Estimated by a model fitted to DFT

I4/mmm Ca4Bi2O(001) on P213 ZrOS(110) | ML-r2SCAN+rVV10 | work of separation: 0.7 J/m²
CuAu(101) [P4/mmm]/GeO2(110) [P42/mnm] junction | ML-r2SCAN+rVV10 (remark: this method failed a lab check: work of separation) | work of separation: 0.9 J/m²